# Neural-network predictions for materials that may not exist

Calculations on Tm6Cu16In7 (Fm-3m) with ML-r²SCAN yield an imaginary part of the interband dielectric function at 5 eV of 7.10.
With ML-r2SCAN+rVV10 and r2SCAN, we obtain for tetragonal Tl3Nd3P6Se7S14 (I4/mmm) a stiffness matrix element C12 of 15 GPa.
Calculations on CuAsO4 (I-4) with ML-HSE yield a predicted Eg (direct) of 2.72 eV.
With ML-r2SCAN+rVV10, we obtain for orthorhombic Cd4Zn4V2H4O15 (Pnma) an energy of the next conduction band above the lowest one of 0.10 eV.
With ML-r2SCAN+rVV10 shifted to the HSE06 gap, we obtain for trigonal Hf3SeIBr3Cl3 (P3m1) an optical birefringence (λ → ∞) of 0.53.
Calculations on La2Mg2Pb (P4/mbm) with ML-r²SCAN yield a stiffness matrix element C66 of 31.9 GPa.
Calculations on V_Ra in orthorhombic RaSiO3 (Pnma) with ML-HSE (remark: further charges may be stable) yield a (0/−) charge transition level below the CBM of 4.87 eV.
With ML-HSE, we obtain for ZnLu2O4 (Imma) a refractive index anisotropy (Δn) of 0.036.
With ML-r²SCAN, we obtain for rhombohedral PtNi9Sc (R-3m) a resistivity–mean free path product along the best axis of 10.2 ×10⁻¹⁶ Ω m².
Calculations on monoclinic CuSrTe3 (Cc) (calculated at 300 K) with ML-r2SCAN+rVV10 yield a median heat-carrier speed of 1.35 km/s.
Calculations on trigonal Nb3Zn5 (P3m1) with ML-r²SCAN yield a D_calc of 8.14 g/cm^3.
Calculations on Ba2CoZn4 (I4/mmm) with ML-r²SCAN yield an energy width of the spin-wave spectrum of 198 meV.
Calculations on rhombohedral Al6Sc3Li9Te4Se2O36 (R3m) with ML-r²SCAN yield an E of 178 GPa.
Calculations on rhombohedral HgK4P2 (R-3m) with ML-r2SCAN+rVV10 yield a max. phonon frequency of 374 cm^-1.
Calculations on monoclinic ScY7H8Br12Cl4 (Cc) (calculated at 300 K) with ML-r2SCAN+rVV10 yield a median heat-carrier speed of 1.76 km/s.
With ML-r2SCAN+rVV10, we obtain for rhombohedral Zr9Ca3C2Se6S4 (R-3m) a stiffness matrix element C33 of 165 GPa.
With ML-r²SCAN, we obtain for Nb3NiZn2Ga3 (P-62m) a ħω_p (intraband, unscreened) of 2.00 eV.
Calculations on triclinic Ba2K2SbSe2F13 (P-1) with ML-r²SCAN yield a maximum phonon gap of 96 cm^-1.
Calculations on rhombohedral GaAgBaSe2S (R3) with ML-r²SCAN yield a stiffness matrix element C13 of 30 GPa.
Calculations on rhombohedral Al2SrAs2O7 (R32) with ML-r²SCAN yield a highest zone-centre LO frequency of 1028 cm^-1.
With ML-r²SCAN, we obtain for monoclinic Au2ZnSiI4 (Pc) an E of 15.4 GPa.
With ML-r2SCAN+rVV10, against HSE06's band edges, we obtain for Bi_Se in tetragonal LiKSe (P4/nmm) an ionization energy of the deepest defect level, measured from the nearer band edge of 1.62 eV.
Calculations on hexagonal Zr3Sc3Ni2Te2Ru5Pt2 (P-62m) with ML-r²SCAN yield a Poisson ratio of 0.318.
Calculations on monoclinic Zn2AsO4 (C2/m) with ML-r2SCAN+U shifted to the HSE06 gap yield an Abbe no. of 17.8.
With ML-GGA-PBEsol, we obtain for orthorhombic PdVP (Aea2) an E(lowest non-FM order) − E(FM) of -2 meV per magnetic atom.
Calculations on hexagonal Al2CuW6 (P-62m) with ML-r²SCAN yield an imaginary part of the interband dielectric function at 5 eV of 14.9.
With ML-r2SCAN+rVV10 and r2SCAN, we obtain for rhombohedral ordered Mg0.5Zn0.5Te (R3m) a largest longitudinal open-circuit electric field per unit uniaxial stress of 22 mV m/N.
With ML-r²SCAN, we obtain for orthorhombic Zn5Y (Cmmm) a ħω_p (intraband, unscreened) of 6.04 eV.
With ML-r²SCAN, we obtain for monoclinic Cu3La4Si (Pm) a reflectivity for light of wavelength 550 nm of 55.6 %.
With ML-r²SCAN, we obtain for cubic Au3Rh3Sn12Cu8Fe2Ti4 (P-43m) a position of the lowest plasmon resonance of 14.5 eV.
With ML-r²SCAN, we obtain for Y3NiAg2Pt3Au3 (Cmcm) a plasma frequency along the direction where it is highest of 4.09 eV.
Calculations on a film of FeSe2 (010) [Pnnm] on MoO3 (100) [Pnma] with ML-r2SCAN+rVV10 yield a closest atomic contact across the interface of 2.09 angstrom.